formula & method & remark & result \\
\hline
BiLuO$_{3}$/KTaO$_{3}$ heterojunction grown on SrSn$_{0.5}$Ti$_{0.5}$O$_{3}$(001) & an ML model of a dielectric-dependent hybrid + spin-orbit coupling & this method failed a lab check & valence band offset E$_{v}$(BiLuO$_{3}$) − E$_{v}$(KTaO$_{3}$) 1.10 eV \\
KNbO3/La0.5Y0.5ScO3 on SrGeO3(001) & an ML model of a dielectric-dependent hybrid + spin-orbit coupling & this method failed a lab check & valence band offset E$_{v}$(KNbO$_{3}$) − E$_{v}$(La$_{0.5}$Y$_{0.5}$ScO$_{3}$) -0.19 eV \\
LaAl0.5Sc0.5O3/Ba0.5Sr0.5Sn0.5Ti0.5O3 on SrTiO3(001) & an ML model of a dielectric-dependent hybrid + spin-orbit coupling & this method failed a lab check & valence band offset E$_{v}$(LaAl$_{0.5}$Sc$_{0.5}$O$_{3}$) − E$_{v}$(Ba$_{0.5}$Sr$_{0.5}$Sn$_{0.5}$Ti$_{0.5}$O$_{3}$) 0.27 eV \\
KNbO$_{3}$/K$_{0.5}$Na$_{0.5}$Nb$_{0.5}$Sb$_{0.5}$O$_{3}$ heterojunction grown on SrTiO$_{3}$(001) & an ML model of a dielectric-dependent hybrid + spin-orbit coupling & this method failed a lab check & valence band offset E$_{v}$(KNbO$_{3}$) − E$_{v}$(K$_{0.5}$Na$_{0.5}$Nb$_{0.5}$Sb$_{0.5}$O$_{3}$) 0.47 eV \\
β-Al0.75Ga1.25O3/β-In0.5Ga1.5O3 on β-Ga2O3(001) & an ML model of a dielectric-dependent hybrid + spin-orbit coupling & this method failed a lab check & valence band offset E$_{v}$(β-Al$_{0.75}$Ga$_{1.25}$O$_{3}$) − E$_{v}$(β-In$_{0.5}$Ga$_{1.5}$O$_{3}$) -0.18 eV \\
β-Al$_{0.5}$In$_{0.5}$GaO$_{3}$/β-AlIn$_{0.25}$Ga$_{0.75}$O$_{3}$ heterojunction grown on β-Ga$_{2}$O$_{3}$(−201) & an ML model of a dielectric-dependent hybrid + spin-orbit coupling & this method failed a lab check & valence band offset E$_{v}$(β-Al$_{0.5}$In$_{0.5}$GaO$_{3}$) − E$_{v}$(β-AlIn$_{0.25}$Ga$_{0.75}$O$_{3}$) 0.47 eV \\
SrZrO$_{3}$/PbSnO$_{3}$ heterojunction grown on PbSnO$_{3}$(001) & an ML model of a dielectric-dependent hybrid + spin-orbit coupling & this method failed a lab check & valence band offset E$_{v}$(SrZrO$_{3}$) − E$_{v}$(PbSnO$_{3}$) -1.07 eV \\
β-Al$_{1.25}$In$_{0.5}$Ga$_{0.25}$O$_{3}$/β-(Al$_{0.75}$Ga$_{0.25}$)$_{2}$O$_{3}$ heterojunction grown on β-Al$_{0.5}$In$_{0.5}$GaO$_{3}$(−201) & an ML model of a dielectric-dependent hybrid + spin-orbit coupling & this method failed a lab check & valence band offset E$_{v}$(β-Al$_{1.25}$In$_{0.5}$Ga$_{0.25}$O$_{3}$) − E$_{v}$(β-Al$_{1.5}$Ga$_{0.5}$O$_{3}$) 0.33 eV \\
PbTiO3/KTa0.5Nb0.5O3 on K0.5Na0.5Ta0.75Nb0.25O3(001) & an ML model of a dielectric-dependent hybrid + spin-orbit coupling & this method failed a lab check & valence band offset E$_{v}$(PbTiO$_{3}$) − E$_{v}$(KTa$_{0.5}$Nb$_{0.5}$O$_{3}$) 1.18 eV \\
SrHfO$_{3}$/BaSn$_{0.25}$Ti$_{0.75}$O$_{3}$ heterojunction grown on K$_{0.5}$Ag$_{0.5}$SbO$_{3}$(001) & an ML model of a dielectric-dependent hybrid + spin-orbit coupling & this method failed a lab check & valence band offset E$_{v}$(SrHfO$_{3}$) − E$_{v}$(BaSn$_{0.25}$Ti$_{0.75}$O$_{3}$) -0.42 eV \\
LaGaO$_{3}$/LaScO$_{3}$ heterojunction grown on Ba$_{0.5}$Ca$_{0.5}$Zr$_{0.25}$Hf$_{0.75}$O$_{3}$(001) & an ML model of a dielectric-dependent hybrid + spin-orbit coupling & this method failed a lab check & valence band offset E$_{v}$(LaGaO$_{3}$) − E$_{v}$(LaScO$_{3}$) 0.10 eV \\
LaSc$_{0.25}$In$_{0.75}$O$_{3}$/K$_{0.5}$Ag$_{0.5}$NbO$_{3}$ heterojunction grown on SrTiO$_{3}$(001) & an ML model of a dielectric-dependent hybrid + spin-orbit coupling & this method failed a lab check & valence band offset E$_{v}$(LaSc$_{0.25}$In$_{0.75}$O$_{3}$) − E$_{v}$(K$_{0.5}$Ag$_{0.5}$NbO$_{3}$) -0.29 eV \\